Estimates, from a fitted model

compound | ML-estimated characteristic Debye temperature [kelvin]
NaZn$_3$W$_4$O$_{12}$ 420
orthorhombic FeY$_3$ (Pnma, orthorhombic) 230
Al$_{1.2}$Co$_{0.8}$ 600
tetragonal TmAlPt$_3$ (P4mm, tetragonal) 270
cubic Co$_4$Ge$_{13}$Nd$_3$ (Pm$\bar{3}$n, cubic) 340
orthorhombic LiSb$_2$ (Pnnm, orthorhombic) 230
ZrIr$_2$Ga 320
K$_2$Ti$_2$Sb$_2$O 190
Ta4ReP3 360
NbYbTiVZr 210
P6322 Co0.2574Hg0.7326Ta3S6 240
Re$_2$Nb 310
Hf$_{1.95}$Ni$_2$Sn$_{1.05}$ 320
I4/mmm Sr2Si2Sb2OF2 240
PdOs3Si2 330
YTi$_6$Si$_6$ 620
LaCo$_4$In$_{11.4}$Pb$_{0.6}$ 250
La$_2$ZnCuO$_6$ 380
BaSi2Ru2 290
Nd$_{0.06}$La$_{0.94}$B$_{6.09}$ 730
PdSi$_{0.4}$Al$_{0.6}$ 330
EuSi$_2$Fe$_2$ 370
NiS1.59Se0.41 380
Y$_4$SiSe$_3$ 310